Values estimated by a neural network for materials that may not exist (not first-principles results)

## BaAg2GeSeS3 in P1
ML-r2SCAN results
ε∞: 6.20

## SrBi2S4 in Imma
ML-r2SCAN results
high-frequency dielectric constant ε∞ (r2SCAN): 8.9

## KNa4F5 in C2/m
ML-HSE06 results
ε∞: 1.86

## Dy2Cu2IrNCl5 in Cc
ML-HSE06 results
ε∞: 4.96

## KBa5Ru2H12OF in P4/m
ML-r2SCAN results
high-frequency dielectric constant ε∞ (r2SCAN): 4.20

## barium monouranate in R-3m
ML-HSE06 results
ε∞: 4.56

## Ra2MoO5 in P4mm
ML-r2SCAN results
high-frequency dielectric constant ε∞ (r2SCAN): 3.72

## orthorhombic perovskite LTON in Imma
ML-HSE06 results
ε∞: 7.10